Predictions of a model fitted to DFT for possibly hypothetical materials (not calculations).

Crystal & Functional & Remark & Work of separation with slabs frozen at the interface geometry [J m⁻²] \\
\hline
Ta3Fe on amorphous Al2O3 & ML-DFT-r2SCAN & a learned potential made the glass & 3.01 \\